Machine-learning estimates, not calculations

VTc(111) deposited on TaO₂(100); ML-predicted r2SCAN+rVV10; ideal work of separation (W_sep): 2.6 J m-2
PtAl(110) deposited on Cr₂AlC(0001); ML-predicted r2SCAN+rVV10; ideal work of separation (W_sep): 3.9 J m-2
HgPo(110) deposited on Zn₂V₂O₇(110); ML-predicted r2SCAN+rVV10 (remark: this method failed a lab check: work of separation); ideal work of separation (W_sep): 0.4 J m-2
BAs(110) deposited on ZrSe₂(0001); ML-predicted r2SCAN+rVV10; ideal work of separation (W_sep): 0.3 J m-2
α-W(100) deposited on Rb₂CaH₄(001); ML-predicted r2SCAN+rVV10 (remark: this method failed a lab check: work of separation); ideal work of separation (W_sep): 0.8 J m-2
P-4m2 InGaAs2(100) [zincblende (110)] on P4/nmm NdSF(001); ML-predicted r2SCAN+rVV10; ideal work of separation (W_sep): 0.6 J m-2
film of Sr(001) on IrSi(011); ML-predicted r2SCAN+rVV10 (remark: this method has passed no lab check, and failed one on pairs that react); separation work: 2.2 J m-2
HoHg(111) deposited on CdTe(111)A; ML-predicted r2SCAN+rVV10 (remark: this method failed a lab check: work of separation); ideal work of separation (W_sep): 1.8 J m-2